Estimates from a network trained on simulations for real and hypothetical materials (not first-principles results):

[ML-DD-r2SCANH with spin-orbit coupling] ZnSe2 (zinc diselenide) [No. 205]: estimated bandgap = 1.67 eV
[ML-G0W0 with spin-orbit coupling] ordered GeS0.875Se0.125 [No. 160]: estimated bandgap = 1.53 eV
[ML-HSE] Tl2HgF8 [No. 12]: estimated bandgap = 2.54 eV
[ML-HSE] BiGaS3 [No. 14]: estimated bandgap = 2.53 eV